# Approximate values from a learned model (not first-principles results)

According to ML-HSE06 hybrid DFT, substitutional lithium on the calcium site in Ca3Al2N4 in C2/c (remark: further charges may be stable) has an ε(0/-1) − Ev of 0.31 eV.